Surrogate-model predictions

ML-estimated r2SCAN+rVV10 run on cubic HfB12(100)/bcc W(100) finished: interface separation energy = 6 J m-2
ML-estimated r2SCAN+rVV10 run on wolframite InNbO4(010)/monoclinic Sr2B2O5(100) finished: interface separation energy = 0.8 J m-2
ML-estimated r2SCAN+rVV10 run on tetragonal Hf2Si(101)/WC-type MoP(10-10) finished: interface separation energy = 3.4 J m-2
ML-estimated r2SCAN+rVV10 run on tetragonal Cu2ZnSnSe4(001)/trigonal MgBe2N2(0001) finished: interface separation energy = 0.6 J m-2
ML-estimated r2SCAN+rVV10 run on hexagonal Mg(0001)/monoclinic Sc2Si2O7(110) (remark: this method failed a lab check: work of separation) finished: interface separation energy = 0.6 J m-2
ML-estimated r2SCAN+rVV10 run on tetragonal NbAs(101)/rhombohedral Ti8C5(0001) finished: interface separation energy = 4.1 J m-2
ML-estimated r2SCAN+rVV10 run on P42/nmc HgI2(001) on I4/mmm Na2HgO2(110) finished: interface separation energy = 0.2 J m-2
ML-estimated r2SCAN+rVV10 run on Ag(111) on NiSi(111) (MnP structure) (remark: this method has passed no lab check, and failed one on pairs that react) finished: work of interfacial separation per unit area = 2.2 J m-2
ML-estimated r2SCAN+rVV10 run on hexagonal MoSe2(0001)/tetragonal BaMoO4(101) finished: interface separation energy = 0.3 J m-2
ML-estimated r2SCAN+rVV10 run on rhombohedral Ti8C5(01-12)/tetragonal MgF2(100) (remark: this method failed a lab check: work of separation) finished: interface separation energy = 0.9 J m-2
ML-estimated r2SCAN+rVV10 run on cubic ZrB12(100)/cubic HoTl(110) finished: interface separation energy = 3 J m-2
ML-estimated r2SCAN+rVV10 run on cubic Fe3O4(110)/vacancy-ordered double perovskite Cs2ZrCl6(110) (remark: this method failed a lab check: work of separation) finished: interface separation energy = 0.5 J m-2